Surrogate-model predictions

P4/mbm YB4(100) on P63/mmc LaSeF(0001) by surrogate r²SCAN+rVV10 (remark: this method failed a lab check: work of separation) -> work of interfacial separation 2.02 J/m2
Fm-3m Cu(111) on Pnma ZrGe(010) by surrogate r²SCAN+rVV10 -> work of interfacial separation 2.79 J/m2